* AgAs2InNa2 (space group Ibam): ML-r2SCAN effective hole mass 0.38 mₑ
* Ca2NbO6Y (space group Pc): ML-r2SCAN effective hole mass 5.8 mₑ
* Cs2LiMnS16Sn (space group P63/mmc): ML-r2SCAN effective hole mass 5.5 mₑ
* H8IN4P (space group P4/nbm): ML-r²SCAN+rVV10 effective hole mass 2.81 mₑ
* SiC3H9Cl (space group P21/m): ML-r²SCAN+rVV10 effective hole mass 4.8 mₑ
* B2Li3Mg3P2Sb3 (space group P-1): ML-r²SCAN+rVV10 effective hole mass 0.45 mₑ
* Zn2HgH6N3Cl3 (space group C2/m): ML-r²SCAN+rVV10 effective hole mass 2.07 mₑ
* FrH5Mg2 (space group P4132): ML-r2SCAN effective hole mass 1.56 mₑ
* Ba2SrO(PO4)2 (space group P1): ML-r²SCAN+U effective hole mass 11.7 mₑ
* MgO3Zn2 (space group P3m1): ML-r2SCAN effective hole mass 2.28 mₑ
* O6Pb3Se (space group Cmcm): ML-r²SCAN+rVV10 effective hole mass 2.34 mₑ
* Ce4Y3Ni3Cl31F4 (space group P-42m): ML-r²SCAN+U effective hole mass 5.7 mₑ
* Mo2O9Sr3 (space group R-3c): ML-r2SCAN effective hole mass 3.3 mₑ
* AgBr6Cl2Cs2MoTl (space group P-1): ML-r²SCAN+rVV10 effective hole mass 1.05 mₑ
* K4CrAgI2Br6 (space group C2/m): ML-r²SCAN+U effective hole mass 1.98 mₑ
* YGaCl4 (space group Pnma): ML-r²SCAN+rVV10 effective hole mass 1.99 mₑ
* CsNa2SbS4 (space group I-42m): ML-r²SCAN+rVV10 effective hole mass 2.84 mₑ
* Cl6InRbV (space group P-31c): ML-r²SCAN+U+rVV10 effective hole mass 35 mₑ
* Pb3MnCl8 (space group R-3m): ML-r²SCAN+U+rVV10 effective hole mass 2.56 mₑ
* K2Tl3NpS6 (space group C2/m): ML-r²SCAN+rVV10 effective hole mass 1.16 mₑ
* CaO6RaSeSr (space group F-43m): ML-r2SCAN effective hole mass 2.61 mₑ
* Fr2ThF7 (space group C2/c): ML-r2SCAN effective hole mass 13.1 mₑ
* F6Hg3O2Zr (space group C2/c): ML-r²SCAN+rVV10 effective hole mass 2.97 mₑ
* Al8La2O15 (space group P21/c): ML-r2SCAN effective hole mass 9.6 mₑ
* Cu3O8P2Zn (space group C2): ML-r²SCAN+U effective hole mass 8.6 mₑ
* Ba2CrF8 (space group R-3c): ML-r2SCAN effective hole mass 14.8 mₑ
* Br8CdCs3Na3 (space group R-3m): ML-r²SCAN+rVV10 effective hole mass 4.6 mₑ
* O7SnTiY2 (space group Imma): ML-r2SCAN effective hole mass 1.44 mₑ
* AsKSiTe (space group P21/c): ML-r²SCAN+rVV10 effective hole mass 1.00 mₑ
* AgF5Pd2 (space group C2/m): ML-r2SCAN effective hole mass 2.34 mₑ
* InAl3S4 (space group P63/mmc): ML-r²SCAN+rVV10 effective hole mass 0.84 mₑ
* AlGaMg7SbTe10Th (space group Pc): ML-r²SCAN+rVV10 effective hole mass 0.86 mₑ